| Compound | Symmetry | Functional | Remark | Result |
|---|---|---|---|---|
| monoclinic K3NaS6Sn2 | C2/m | ML-GW (G0W0@r2SCAN) | - | predicted energy gap 3.25 eV |
| orthorhombic Ga16Re3Sc4 | Ama2 | ML-DFT-r2SCAN | - | plasma frequency ω_p 2.14 eV |
| triclinic C11H15IrO3 | P-1 | ML-r2SCAN+rVV10 | - | effective mass of electrons 6.4 m₀ |
| film of crystalline W3Ru on amorphous Al2O3 | - | ML-DFT-r2SCAN | a learned potential made the glass; this method failed a lab check | metal gate effective work function 4.53 eV |
| amorphous Ti–Hf–O (23 at.% Ti, 10.3 at.% Hf and 66.7 at.% O) | - | ML-r2SCAN+rVV10 | a learned potential made the glass | E_form -3.44 eV per atom |
| triclinic O7Pa2Pb2 | P1 | ML-DFT-r2SCAN | - | ΔH_f -2.88 eV per atom |
| Sc2UO6 | C2/m | ML-DFT-HSE06 | - | predicted energy gap 3.53 eV |
| orthorhombic MnO3Zr | Ibca | ML-r2SCAN+U | without LO-TO splitting | top zone-centre optical mode 691 cm-1 |
| monoclinic AgCl5TlY | C2/c | ML-r2SCAN+rVV10 | - | effective mass of electrons 1.16 m₀ |
| amorphous Zr–Sc–O (21.4 at.% Zr, 14.3 at.% Sc and 64.3 at.% O) | - | ML-DFT-r2SCAN | a learned potential made the glass | DC dielectric constant 23.0 |
| KNdS2(10-14) grown on CdGeAs2(101) | - | ML-r2SCAN+rVV10 with HSE06 band edges | 4f levels left out | valence band offset ΔE_v (positive if lower in CdGeAs2) -1.42 eV |
| triclinic KLa6MoO20Pa3 | P-1 | ML-DFT-r2SCAN | - | effective mass of holes 5.2 m₀ |